{"compound": "LiScGeO4", "space_group": "Imma", "method": "ML-r2SCAN+U+rVV10", "bulk elastic modulus [GPa]": 140}
{"compound": "Sn2NiCaGe", "space_group": "I4mm", "method": "ML-DFT-r2SCAN", "bulk elastic modulus [GPa]": 72}
{"compound": "Sr2TaSiRuSe8O33", "space_group": "P212121", "method": "ML-DFT-r2SCAN", "bulk elastic modulus [GPa]": 32.1}
{"compound": "Rh12SrSi6", "space_group": "R-3m", "method": "ML-DFT-r2SCAN", "bulk elastic modulus [GPa]": 179}
{"compound": "V2OPb", "space_group": "C2/c", "method": "ML-DFT-r2SCAN", "bulk elastic modulus [GPa]": 78}
{"compound": "Hf3Sc6C6As2", "space_group": "P-31m", "method": "ML-DFT-r2SCAN", "bulk elastic modulus [GPa]": 149}
{"compound": "CdPd5S", "space_group": "P4/mmm", "method": "ML-DFT-PBEsol", "bulk elastic modulus [GPa]": 168}
{"compound": "InZnS2", "space_group": "P-3m1", "method": "ML-r2SCAN+rVV10", "bulk elastic modulus [GPa]": 39.5}
{"compound": "CdVO3", "space_group": "Pnma", "method": "ML-r2SCAN+U", "bulk elastic modulus [GPa]": 148}
{"compound": "Cd(C2H6OS)2(SCBr)2", "space_group": "P-1", "method": "ML-r2SCAN+rVV10", "bulk elastic modulus [GPa]": 13.3}
{"compound": "BaNiLa4", "space_group": "F-43m", "method": "ML-DFT-r2SCAN", "bulk elastic modulus [GPa]": 26.2}
{"compound": "Hf20Zn3InRh16", "space_group": "P4/mmm", "method": "ML-DFT-r2SCAN", "bulk elastic modulus [GPa]": 168}